trigonal YScNi3Pt3 (P-31m) was studied in ML-DFT (r2SCAN), where its bare plasma frequency ω_pl equals 3.17 eV.
melt-quenched amorphous silicon scandium aluminum oxynitride (Sc/(Si+Sc+Al) = 0.19, Al/(Si+Sc+Al) = 0.03, N/(N+O) = 0.4) was studied in an ML model of a learned potential, where its density (d) equals 2.85 g cm⁻³.
Within ML-r2SCAN+rVV10, a film of Cr(110) on FeSi-type RhSi(001) (remark: this method failed a lab check) is found to have a work of separation (WoS) of 3.82 J m⁻².
Interstitial Rh in RhSbO3 (Pnma) was studied in ML-r2SCAN with HSE06 band edges (remark: further charges may be stable), where its ε(0/-) − E_v equals 1.35 eV.
Within ML-r2SCAN+rVV10, hexagonal Na3Nb2Br9(10-10) surface (P6_3/mmc) (from the bulk band edges) is found to have an ionisation energy of 4.83 eV.
Within ML-r2SCAN, quasi-harmonic to first order, Cs2TiMnSe3S (P-1) is found to have a r2SCAN-calculated average linear thermal expansivity at T = 300 K of 23.4 10⁻⁶/K.
Within ML-DFT (r2SCAN), CaGa2SnN4 (I-42m) is found to have a heat of formation of -0.47 eV/atom.
Within ML-DFT (r2SCAN), the (116) surface of Ca8Cd3Ga2O14 (I-4m2) (from the bulk band edges) is found to have an ionisation energy of 4.48 eV.
Within ML-DFT (r2SCAN), the MgRh/InAlP2(110) contact is found to have an interfacial energy γ of -0.15 J m⁻².
Within ML-r2SCAN+rVV10, the Sn(100)–single-layer MoSi2N4 interface is found to have an unrelaxed interfacial cleavage energy of 0.32 J m⁻².
Within ML-r2SCAN+rVV10, monolayer SnO on CuZn(110) is found to have an unrelaxed interfacial cleavage energy of 0.91 J m⁻².
the V3Si/4H-SiC(000-1) contact was studied in ML-r2SCAN with HSE06 band edges (remark: this method failed a lab check), where its E_c − E_F at the interface equals 1.28 eV.
Pmmn RuB2(110) on R-3m RbLuO2(10-11) was studied in ML-r2SCAN+rVV10 with HSE06 band edges (remark: this method failed a lab check), where its E_c − E_F at the interface equals 3.35 eV.
triclinic TaTlPt (P1) was studied in ML-DFT (r2SCAN), where its heat of formation equals -0.27 eV/atom.
Within ML-hybrid DFT (HSE06), Bi incorporated on the Ge sublattice in tetragonal Cu2ZnGeS4 (I-4) (remark: further charges may be stable) is found to have an ε(0/-) − E_v of 1.12 eV.
Within ML-DFT (r2SCAN), Ca2CdGe3 (Fmmm) is found to have an estimated energy band gap of 0.00 eV.